ML-r²SCAN+rVV10 with HSE06 band edges predicts that monolayer HfS2 on Zn(0001) (remark: this method failed a lab check) has a φBn of 0.3 eV.